Estimated by a model fitted to DFT

## Fm-3m RbBr(100) on a P21/m TiS3(001) substrate
ML-r²SCAN+rVV10 results
work of interfacial separation: 0.25 J m⁻²

## I-42m V3S(110) on Pm-3m Na3OCl(100)
ML-r²SCAN+rVV10 results
remark: this method failed a lab check: work of separation
work of interfacial separation: 1.79 J m⁻²

## P4/mmm PdHg(110) on R-3m RbSmSe2(10-14)
ML-r²SCAN+rVV10 results
remark: this method failed a lab check: work of separation
work of interfacial separation: 0.7 J m⁻²

## Fm-3m NbC(100) on a P-421m BaSe3(001) substrate
ML-r²SCAN+rVV10 results
remark: this method failed a lab check: work of separation
work of interfacial separation: 1.02 J m⁻²

## Pm-3m TbHg(111) on Pnma YF3(010)
ML-r²SCAN+rVV10 results
remark: this method failed a lab check: work of separation
work of interfacial separation: 0.75 J m⁻²

## P-3m1 Ta2C(0001) on a Pm-3m MgPd(100) substrate
ML-r²SCAN+rVV10 results
work of interfacial separation: 4.12 J m⁻²

## P-6m2 WC(11-20) on a P63/mmc Nd(0001) substrate
ML-r²SCAN+rVV10 results
work of interfacial separation: 3.35 J m⁻²

## Fm-3m Rh(111) on a Pm-3m TiTc(111) substrate
ML-r²SCAN+rVV10 results
work of interfacial separation: 5.02 J m⁻²